Surrogate-model predictions

| crystal | method | remark | result |
|---|---|---|---|
| hexagonal TaSi2(10-10) on top of tetragonal HgCdTe2(001) [zincblende (100)] | ML-r2SCAN+rVV10 | this method failed a lab check: work of separation | work of interfacial separation 1.4 J m-2 |
| Ca(111) on Mo2B(101) (CuAl2 structure) | ML-r2SCAN+rVV10 | this method has passed no lab check, and failed one on pairs that react | work of separation (WoS) 2.48 J m-2 |